Machine-learning estimates, not calculations

{"compound": "film of GdSb(100) on RuO2(100)", "method": "estimated r2SCAN+rVV10", "work of separation [J/m²]": 2.85}
{"compound": "Fm-3m LaH2(111) on Cmcm TiSi2(021)", "method": "estimated r2SCAN+rVV10", "work of separation [J/m²]": 2.13}
{"compound": "film of HfIr3(111) on Fe(100)", "method": "estimated r2SCAN+rVV10", "work of separation [J/m²]": 4.42}
{"compound": "Pm-3m VTc(110) on Fm-3m Ag(110)", "method": "estimated r2SCAN+rVV10", "work of separation [J/m²]": 3.01}